Surrogate-model predictions

Crystal & Method & Remark & Interfacial work of separation [J m-2] \\
\hline
I-42m Cu2CdGeTe4(001) on F-43m CdS(110) & ML-estimated r2SCAN+rVV10 & - & 0.52 \\
P63/mmc V2GaC(0001) on P63mc BeO(10-10) & ML-estimated r2SCAN+rVV10 & this method failed a lab check: work of separation & 1.49 \\
cubic Ag$_2$O(100) on top of trigonal MgBr$_2$(0001) & ML-estimated r2SCAN+rVV10 & - & 0.39 \\
tetragonal CuGaSe$_2$(110) on top of orthorhombic Sc$_2$Se$_3$(001) & ML-estimated r2SCAN+rVV10 & - & 1.04 \\
Fm-3m Co(111) on Pmc21 AlInN2(110) [wurtzite (10-10)] & ML-estimated r2SCAN+rVV10 & this method failed a lab check: work of separation & 2.08 \\
hexagonal WN(10$\bar{1}$0) on top of cubic ZnSe(100) & ML-estimated r2SCAN+rVV10 & this method failed a lab check: work of separation & 0.61 \\
orthorhombic ScGe(111) on top of cubic TiC(100) & ML-estimated r2SCAN+rVV10 & - & 1.79 \\
cubic ScS(100) on top of hexagonal Dy(10$\bar{1}$0) & ML-estimated r2SCAN+rVV10 & - & 1.37 \\
Pnma IrSi(011) on Cmcm CrB(010) & ML-estimated r2SCAN+rVV10 & - & 3.91 \\
ε-Ni$_3$N(10$\bar{1}$1) on top of cubic antiperovskite Na$_3$OCl(100) & ML-estimated r2SCAN+rVV10 & this method failed a lab check: work of separation & 1.68 \\
interface between Tl(0001) and Ta-terminated Ta$_2$B(001) & ML-estimated r2SCAN+rVV10 & this method has passed no lab check, and failed one on pairs that react & 2.09 \\
interface between Cu(001) and B-terminated Ta$_2$B(001) & ML-estimated r2SCAN+rVV10 & this method has passed no lab check, and failed one on pairs that react & 3.86 \\
interface between Ir(001) and HfC(110) & ML-estimated r2SCAN+rVV10 & this method has passed no lab check, and failed one on pairs that react & 5.51 \\
CsCl-type HoRh(111) on top of α-Ti$_3$SiC$_2$(0001) & ML-estimated r2SCAN+rVV10 & - & 4.21 \\
P4/mmm CoPt(101) on Pmmn Ag3Sn(001) & ML-estimated r2SCAN+rVV10 & - & 2.56 \\
Fm-3m VH2(111) on Fm-3m PbSe(111) & ML-estimated r2SCAN+rVV10 & this method failed a lab check: work of separation & 0.46 \\